All values below are estimates from a machine-learned model of what the named method would give, not calculations or measurements. Some random noise has been added.

In this work, the complex binding energy (neutral defects, isolated defects minus complex) for the S_Ge-Ni_Si associate in zincblende Si0.5Ge0.5 (alloy with ordered site occupancy) at the ML-estimated hybrid DFT (HSE06) level is 2.5 eV.
Turning to tungsten(110) in contact with rock salt-type titanium nitride (110) across an interface containing fluorine at 0.23 monolayer coverage (remark: this method has passed no lab check, and failed one on pairs that react), the ML-estimated r2SCAN+rVV10 interfacial work of separation (both surfaces relaxed, impurity retained by the one that binds it more strongly) amounts to about 1.6 J/m^2.
The ML-estimated DFT (r2SCAN) result for the dopant segregation energy of an interface between hafnium nitride and silicon(110) containing interstitial lithium (remark: an idealized interface) is -0.50 eV.
If ML-estimated hybrid DFT (HSE06) is used for lanthanum-site carbon neighboring an aluminum vacancy defect (C<sub>La</sub>–v<sub>Al</sub>) in rhombohedral perovskite lanthanum aluminate, the resulting E<sub>bind</sub> (neutral pair from neutral constituents, isolated defects minus complex) is 6.4 eV.
Question: For the gallium-on-Ge substitution at the interface between TiNiGa and germanium(110) (remark: an idealized interface), what is the interface segregation energy (lowest-energy interface site minus semiconductor bulk site) in ML-estimated DFT (r2SCAN)? Answer: about -0.65 eV.
At the ML-estimated hybrid DFT (HSE06) level, the pair binding energy (neutral pair from neutral constituents, positive means attraction) for Sc_i–Ag_i in cubic Sc2O3 (Ia-3) is -0.7 eV.
With the ML-estimated hybrid DFT (HSE06) functional, the binding energy of the complex (neutral pair from neutral constituents, isolated defects minus complex) for the Ga_Ge-Pd_Ge complex in zinc-blende Si0.5Ge0.5 (F-43m, an ordered alloy) works out to 0.01 eV.
With the ML-estimated hybrid DFT (HSE06) functional, the E_bind for neutral pair from neutral constituents (positive = bound) for interstitial Al next to interstitial Cl in zinc-blende GaAs (F-43m) works out to 0.89 eV.
The ML-estimated hybrid DFT (HSE06) result for the binding energy of the complex (positive means attraction) for neutral pair from neutral constituents of the Zr_In–v_P complex in InP is about 0.9 eV.
We report the ML-estimated DFT (r2SCAN) work of adhesion (energy per area to part the interface into relaxed surfaces, leaving the impurity where the energy is lower) for the copper(111)/K2NiF4-type strontium orthotitanate (001) stack with 1.2e15 atoms/cm² of fluorine between the layers (remark: not checked against measurements) as 1.0 J/m^2.
